Properties predicted by machine learning for possibly hypothetical materials.

- ordered GaSb0.25P0.75 (P-43m, cubic), P_i: ML-HSE06 (remark: further charges may be stable) ε(0/−) − Ev 0.73 eV
- cubic Mg3P2, O_P: ML-DD-RSH-CAM (remark: further charges may be stable) ε(0/−) − Ev 2.37 eV
- cuspidine-type Gd4Al2O9, Al_Gd: ML-HSE06 (remark: further charges may be stable) ε(0/−) − Ev 5.41 eV
- Al1 Au1 S2 (P3m1, trigonal), Co_Au: ML-HSE06 (remark: further charges may be stable) ε(0/−) − Ev 1.80 eV
- Cd1 Se3 Zn2 (Cc, monoclinic), Ni_Se: ML-r2SCAN with HSE06 band edges (remark: further charges may be stable) ε(0/−) − Ev 1.63 eV
- Li2MgUS4 (P2/m), Ag on Mg's site: ML-r2SCAN+rVV10 with HSE06 band edges (remark: further charges may be stable) ε(0/−) − Ev 0.76 eV
- Si2Se3S (Cm), Al on Si's site: ML-r2SCAN+rVV10 with HSE06 band edges (remark: further charges may be stable) ε(0/−) − Ev 0.94 eV
- CaZn7O8 (Cm), N on O's site: ML-HSE06 (remark: further charges may be stable) ε(0/−) − Ev 1.51 eV
- K9 La1 Na3 P2 Se7 (C2/m, monoclinic), N_Se: ML-DD-RSH-CAM (remark: further charges may be stable) ε(0/−) − Ev 2.04 eV
- B2 Ba1 S4 (Cccm, orthorhombic), B_i: ML-DD-RSH-CAM (remark: further charges may be stable) ε(0/−) − Ev 3.25 eV
- orthorhombic LiGaS2, Li_Ga: ML-HSE06 (remark: further charges may be stable) ε(0/−) − Ev 1.12 eV
- Ag3 In1 O3 (R-3c, rhombohedral), Va_In: ML-HSE06 (remark: further charges may be stable) ε(0/−) − Ev 0.75 eV
- Ca1 Hg1 O2 (R-3m, rhombohedral), C_O: ML-r2SCAN with HSE06 band edges (remark: further charges may be stable) ε(0/−) − Ev 2.96 eV
- As1 Ga1 Pt2 Zr2 (I-42d, tetragonal), Va_As: ML-r2SCAN with HSE06 band edges (remark: further charges may be stable) ε(0/−) − Ev 0.86 eV
- As1 O1 Y1 Zn1 (R-3m, rhombohedral), C_As: ML-HSE06 (remark: further charges may be stable) ε(0/−) − Ev 0.00 eV
- Al1 O4 V1 (P-1, triclinic), Mg_Al: ML-DD-RSH-CAM (remark: further charges may be stable) ε(0/−) − Ev 1.96 eV
- As1 F1 Mg2 O4 (Cc, monoclinic), Cr_Mg: ML-r2SCAN with HSE06 band edges (remark: further charges may be stable) ε(0/−) − Ev 5.82 eV
- Ca2 H1 Na1 O9 Si3 (P-1, triclinic), N_O: ML-r2SCAN with HSE06 band edges (remark: further charges may be stable) ε(0/−) − Ev 2.86 eV
- Cs3CrH6 (P1), Cs vacancy: ML-DD-RSH-CAM (remark: further charges may be stable) ε(0/−) − Ev 2.53 eV
- As4 Ba2 Sr1 (Fdd2, orthorhombic), Zn_As: ML-HSE06 (remark: further charges may be stable) ε(0/−) − Ev 0.91 eV
- ordered SnSe0.25S0.75 (R3, rhombohedral), Va_S: ML-r2SCAN+rVV10 with HSE06 band edges (remark: further charges may be stable) ε(0/−) − Ev 1.10 eV
- M-type HoTaO4, Nb_Ta: ML-r2SCAN with HSE06 band edges (remark: further charges may be stable; 4f levels left out) ε(0/−) − Ev 4.66 eV
- ZnSiAs2 (I-42d), Li on Zn's site: ML-HSE06 (remark: further charges may be stable) ε(0/−) − Ev 0.03 eV
- I2 N2 Sr1 (C2/m, monoclinic), Va_N: ML-DD-RSH-CAM (remark: further charges may be stable) ε(0/−) − Ev 3.36 eV
- Bi2 O5 Pb1 (Cmc21, orthorhombic), Bi_Pb: ML-r2SCAN with HSE06 band edges (remark: further charges may be stable) ε(0/−) − Ev 1.26 eV
- Cd1 Mg5 O6 (C2/m, monoclinic), Li_Mg: ML-r2SCAN with HSE06 band edges (remark: further charges may be stable) ε(0/−) − Ev 0.78 eV
- H3 La2 O9 Sb3 (Pnma, orthorhombic), Va_Sb: ML-r2SCAN with HSE06 band edges (remark: further charges may be stable) ε(0/−) − Ev 1.15 eV
- Ac1 Cu1 O1 Se1 (P4/nmm, tetragonal), F_O: ML-DD-RSH-CAM (remark: further charges may be stable) ε(0/−) − Ev 3.14 eV
- Li4 P2 Te6 (P-3m1, trigonal), Cr_Te: ML-r2SCAN with HSE06 band edges (remark: further charges may be stable) ε(0/−) − Ev 0.81 eV
- As1 Ca6 P1 Sb2 (P21/c, monoclinic), Si_Sb: ML-r2SCAN+rVV10 with HSE06 band edges (remark: further charges may be stable) ε(0/−) − Ev 0.72 eV
- Ca5 Ge3 O11 (P-1, triclinic), Va_Ca: ML-r2SCAN with HSE06 band edges (remark: further charges may be stable) ε(0/−) − Ev 1.28 eV